Approximate values from a learned model for materials that may not exist (not simulated directly):

We ran ML-DFT (r2SCAN) on the (0001) surface of Ti5SiSb3 (P63/mcm) and found that its E_vac − EF is 3.50 eV.
When the (102) surface of Ca2Mg2Cr3Sn7Ir6 (P4/mmm) is calculated with ML-DFT (r2SCAN), the E_vac − EF is 3.99 eV.
We ran ML-DFT (r2SCAN) on a Cu₃Mg₂Y(0001) slab (P6₃/mmc, hexagonal) and found that its E_vac − EF is 3.30 eV.
When the (11-22) surface of AgSe (P-3m1) is calculated with ML-r2SCAN+D4, the E_vac − EF is 5.31 eV.